Machine-learning estimates for materials that may not exist (not calculations)

With ML-DFT (r2SCAN), we obtain for ZrRu2 (space group I41/amd) a formation energy of -0.33 eV atom⁻¹.